Neural-network predictions (not simulated directly).

Ag2LiBiBr6 (space group #146)
functional: ML-HSE06
estimated band gap: 3.38 eV